(11-20) Mg2Al2O5 surface (R-3m, #166) by ML-r2SCAN meta-GGA → γ_surf 1.5 J/m2